Surrogate-model predictions

With ML-predicted HSE06, we obtain for a pair made of a tellurium substitutional on arsenic and an interstitial iron atom (Te_{As}–Fe_{i}) in gallium(III) arsenide (remark: shallow levels aren't counted) an ε(+1/+2) − Ev of 0.36 eV.

Calculations on a pair made of a substitutional carbon impurity and a silicon self-interstitial (C_{Si}–Si_{i}) in elemental silicon with ML-HSE06 yield a pairing energy (positive = bound) for neutral defects of 1.39 eV.